{"formula": "monoclinic B2As6P2S23", "sg": "Pm", "xc": "ML-HSE06", "predicted VBM–CBM gap [eV]": 2.66}